ML-r2SCAN gives the (211) surface of Nd(SeO3)Cl (Pnma) (from the bulk band edges) (remark: 4f levels left out) an E$_{vac}$ − E$_{VBM}$ of 7.51 eV. ML-r²SCAN+U predicts that the (10-2) surface of RaMo2O2(P2O7)2 (P21/c) (from the bulk band edges) has an E$_{vac}$ − E$_{VBM}$ of 7.75 eV. ML-r²SCAN+rVV10 gives the (100) facet of Cl2 F2 Mn1 (P2$_1$/c) (from the bulk band edges) an E$_{vac}$ − E$_{VBM}$ of 7.78 eV. ML-HSE06 predicts that the (20-21) facet of H3 O6 P1 Ra2 (P-62m) (from the bulk band edges) has an E$_{vac}$ − E$_{VBM}$ of 6.18 eV.